Surrogate-model predictions

formula, symmetry, case, theory, "complex binding energy (Fermi energy at the conduction band edge, positive means attraction) [eV]"
wurtzite AlN, P63mc, Re on Al's site next to Y on Al's site, ML-estimated hybrid DFT (HSE06), 0.34